{"formula": "orthorhombic Mg4InGaAg2Se8", "sg": "No. 20", "case": "H_i defect", "xc": "ML-hybrid DFT (HSE06)", "remark": "further charges may be stable", "(0/+) defect level above the top of the valence band [eV]": 1.68}